## GaAs1−xPx (x = 0.1875)/InxAl1−xP (x = 0.5) interface grown on Al0.9375Ga0.0625As(001)
ML-HSE06 with spin–orbit coupling results
remark: this method failed a lab check
CBM of In0.5Al0.5P relative to GaAs0.8125P0.1875: 0.06 eV

## AlSb/AlP on ZnSe(110)
ML-HSE06 with spin–orbit coupling results
remark: this method failed a lab check
CBM of AlP relative to AlSb: 0.12 eV

## Zn0.3125Cd0.6875Se0.875Te0.125/InxAl1−xAs (x = 0.4375) interface grown on GaAs0.8125Sb0.1875(001)
ML-HSE06 with spin–orbit coupling results
remark: this method failed a lab check
CBM of In0.4375Al0.5625As relative to Zn0.3125Cd0.6875Se0.875Te0.125: 0.62 eV

## InxAl1−xAs (x = 0.875)/GaAs1−xSbx (x = 0.875) interface grown on InAs(001)
ML-HSE06 with spin–orbit coupling results
remark: this method failed a lab check
CBM of GaAs0.125Sb0.875 relative to In0.875Al0.125As: 0.58 eV

## AlAs1−xPx (x = 0.8125)/HgxZn1−xS (x = 0.375) interface grown on GaAs(110)
ML-HSE06 with spin–orbit coupling results
remark: this method failed a lab check
CBM of Hg0.375Zn0.625S relative to AlAs0.1875P0.8125: -0.64 eV

## Hg0.25Cd0.6875Mg0.0625Te/GaP on InSb(110)
ML-HSE06 with spin–orbit coupling results
remark: this method failed a lab check
CBM of GaP relative to Hg0.25Cd0.6875Mg0.0625Te: -0.88 eV

## InxAl1−xN (x = 0.1875)/AlN interface grown on In0.125Ga0.875N(0001)
ML-HSE06 with spin–orbit coupling results
remark: this method failed a lab check
CBM of AlN relative to In0.1875Al0.8125N: 0.99 eV

## In0.25Ga0.75As0.0625P0.9375/AlAs0.3125P0.6875 on GaAs(001)
ML-HSE06 with spin–orbit coupling results
remark: this method failed a lab check
CBM of AlAs0.3125P0.6875 relative to In0.25Ga0.75As0.0625P0.9375: -0.43 eV

## In0.5625Ga0.4375P0.25Sb0.75/CdS0.9375Te0.0625 on GaSb(001)
ML-HSE06 with spin–orbit coupling results
remark: this method failed a lab check
CBM of CdS0.9375Te0.0625 relative to In0.5625Ga0.4375P0.25Sb0.75: -0.21 eV

## Zn0.875Cd0.125S0.3125Se0.6875/InxGa1−xP (x = 0.1875) interface grown on GaAs(001)
ML-HSE06 with spin–orbit coupling results
remark: this method failed a lab check
CBM of In0.1875Ga0.8125P relative to Zn0.875Cd0.125S0.3125Se0.6875: 0.20 eV

## In0.5625Al0.1875Ga0.25As/Al0.5625Ga0.4375As0.375Sb0.625 on GaSb(001)
ML-HSE06 with spin–orbit coupling results
remark: this method failed a lab check
CBM of Al0.5625Ga0.4375As0.375Sb0.625 relative to In0.5625Al0.1875Ga0.25As: 0.85 eV

## In0.5625Ga0.4375As0.0625P0.9375/Al0.625Ga0.375As0.5Sb0.5 interface grown on InP(001)
ML-HSE06 with spin–orbit coupling results
remark: this method failed a lab check
CBM of Al0.625Ga0.375As0.5Sb0.5 relative to In0.5625Ga0.4375As0.0625P0.9375: 0.61 eV

## AlxGa1−xAs (x = 0.3125)/Ge interface grown on Si0.75Ge0.25(001)
ML-HSE06 with spin–orbit coupling results
remark: this method failed a lab check
CBM of Ge relative to Al0.3125Ga0.6875As: -0.06 eV

## ZnS1−xTex (x = 0.3125)/GaSb interface grown on InAs(110)
ML-HSE06 with spin–orbit coupling results
remark: this method failed a lab check
CBM of GaSb relative to ZnS0.6875Te0.3125: 0.55 eV

## In0.75Al0.1875Ga0.0625Sb/HgxCd1−xTe (x = 0.5) interface grown on CdTe(001)
ML-HSE06 with spin–orbit coupling results
remark: this method failed a lab check
CBM of Hg0.5Cd0.5Te relative to In0.75Al0.1875Ga0.0625Sb: -0.27 eV

## Ge1−xSnx (x = 0.125)/AlxGa1−xP (x = 0.9375) interface grown on GaAs0.125P0.875(001)
ML-HSE06 with spin–orbit coupling results
remark: this method failed a lab check
CBM of Al0.9375Ga0.0625P relative to Ge0.875Sn0.125: -0.08 eV

## In0.1875Al0.8125As/In0.4375Ga0.5625As0.125N0.875 on Zn0.6875Mg0.3125S(001)
ML-HSE06 with spin–orbit coupling results
remark: this method failed a lab check
CBM of In0.4375Ga0.5625As0.125N0.875 relative to In0.1875Al0.8125As: -0.63 eV

## AlxGa1−xAs (x = 0.625)/In0.0625Ga0.9375As0.625Sb0.375 interface grown on GaAs(001)
ML-HSE06 with spin–orbit coupling results
remark: this method failed a lab check
CBM of In0.0625Ga0.9375As0.625Sb0.375 relative to Al0.625Ga0.375As: -0.23 eV

## InxGa1−xAs (x = 0.6875)/Zn0.6875Cd0.3125Se0.8125Te0.1875 interface grown on InP(001)
ML-HSE06 with spin–orbit coupling results
remark: this method failed a lab check
CBM of Zn0.6875Cd0.3125Se0.8125Te0.1875 relative to In0.6875Ga0.3125As: 0.55 eV

## AlAs1−xPx (x = 0.125)/In0.5625Al0.4375As0.75P0.25 interface grown on Si(001)
ML-HSE06 with spin–orbit coupling results
remark: this method failed a lab check
CBM of In0.5625Al0.4375As0.75P0.25 relative to AlAs0.875P0.125: 0.13 eV

## InAs1−xPx (x = 0.4375)/AlAs1−xSbx (x = 0.5) interface grown on InAs(001)
ML-HSE06 with spin–orbit coupling results
remark: this method failed a lab check
CBM of AlAs0.5Sb0.5 relative to InAs0.5625P0.4375: 0.86 eV

## AlxGa1−xN (x = 0.125)/Mg0.375Cd0.125Zn0.5O interface grown on In0.1875Ga0.8125N(0001)
ML-HSE06 with spin–orbit coupling results
remark: this method failed a lab check
CBM of Mg0.375Cd0.125Zn0.5O relative to Al0.125Ga0.875N: -0.26 eV

## InxGa1−xAs (x = 0.375)/GaAs interface grown on In0.25Ga0.75As(001)
ML-HSE06 with spin–orbit coupling results
remark: this method failed a lab check
CBM of GaAs relative to In0.375Ga0.625As: 0.27 eV

## In0.25Al0.125Ga0.625N/GaN interface grown on AlN(0001)
ML-HSE06 with spin–orbit coupling results
remark: this method failed a lab check
CBM of GaN relative to In0.25Al0.125Ga0.625N: 0.60 eV